Q: What does ML-HSE give for Al3SbAs6F6 (Cmce)?
A: The predicted bandgap is 1.5 eV.

Q: What does ML-HSE06+D3 give for Ga2Sb2H2IBr (P3m1, No. 156)?
A: The predicted bandgap is 1.3 eV.

Task: estimate the ML-HSE result for MgBr3 (R-3).
Answer: predicted bandgap 2.7 eV

Task: estimate the ML-HSE result for GaH3W4N12 (P63/mmc, No. 194).
Answer: predicted bandgap 2.0 eV

Q: What does ML-HSE give for K6Ag10Br2F25 (Pmmm)?
A: The predicted bandgap is 0.0 eV.

Q: What does ML-HSE give for HoScZn2As2O2 (R3m) (remark: 4f levels left out)?
A: The predicted bandgap is 1.4 eV.

Task: estimate the ML-HSE result for TlAlSe3 (thallium aluminum selenide) (P21/c, No. 14).
Answer: predicted bandgap 2.1 eV

Q: What does ML-HSE give for Cs2Tl4Pt3C12N12 (P1, No. 1)?
A: The predicted bandgap is 2.3 eV.

Task: estimate the ML-HSE result for SrAg6Ge2 (P4/mmm).
Answer: predicted bandgap 0.0 eV

Task: estimate the ML-HSE result for C4H5N3O5 (P-1, No. 2).
Answer: predicted bandgap 4.1 eV

Q: What does ML-HSE give for Rb3YbV2O8 (rubidium ytterbium vanadium oxide) (P-3m1, No. 164)?
A: The predicted bandgap is 4.5 eV.

Q: What does ML-HSE give for Nb2PtAuO8 (niobium platinum gold oxide) (P4/mbm, No. 127)?
A: The predicted bandgap is 0.1 eV.

Q: What does ML-HSE give for Y3CoTe2 (yttrium cobalt telluride) (C2/m, No. 12)?
A: The predicted bandgap is 0.0 eV.

Task: estimate the ML-HSE result for Rb2TlMnCl6 (rubidium thallium manganese chloride) (P-3m1, No. 164).
Answer: predicted bandgap 0.0 eV

Q: What does ML-HSE give for Sr3LaScN4 (strontium lanthanum scandium nitride) (P1, No. 1)?
A: The predicted bandgap is 1.8 eV.

Task: estimate the ML-HSE result for Cd3SiO (P213, No. 198).
Answer: predicted bandgap 0.0 eV

Q: What does ML-HSE give for HBi2TeO6 (P21/c, No. 14)?
A: The predicted bandgap is 3.1 eV.

Q: What does ML-DD-r²SCANH with spin-orbit coupling give for TeS3 (P41212, No. 92)?
A: The predicted bandgap is 2.3 eV.

Task: estimate the ML-HSE result for Na8InGa17(N3)8N18 (Pm, No. 6).
Answer: predicted bandgap 2.9 eV

Task: estimate the ML-HSE result for PdAg2F (palladium silver fluoride) (C2/m, No. 12).
Answer: predicted bandgap 0.0 eV

Task: estimate the ML-HSE result for Cu2Se3 (copper selenide) (P-3m1, No. 164).
Answer: predicted bandgap 0.0 eV

Task: estimate the ML-HSE result for Ce3AuN (cerium gold nitride) (Pnma, No. 62).
Answer: predicted bandgap 0.0 eV

Q: What does ML-DD-r²SCANH with spin-orbit coupling give for Mg4Cd4Te7S (F-43m, No. 216)?
A: The predicted bandgap is 2.5 eV.

Task: estimate the ML model of an optimally tuned hybrid with spin-orbit coupling result for C9H12ClN3O4 (P-1).
Answer: predicted bandgap 4.9 eV